Estimates for ideal, clean interfaces

Compound; Functional; Interface separation energy [J/m2]
Zr9S2 (001) on an In (110) substrate; estimated r²SCAN+rVV10; 2.82
IrSi (101) on a CoSi (110) substrate; estimated r²SCAN+rVV10; 3.25
MgB2 (10-11) on an YIr2 (110) substrate; estimated r²SCAN+rVV10; 3.59
Nb3S4 (10-10) on a Hf (0001) substrate; estimated r²SCAN+rVV10; 2.67